Machine-learning estimates for materials that may not exist

orthorhombic cadmium metastannate
functional: ML-G0W0 with spin-orbit coupling
estimated band gap: 2.88 eV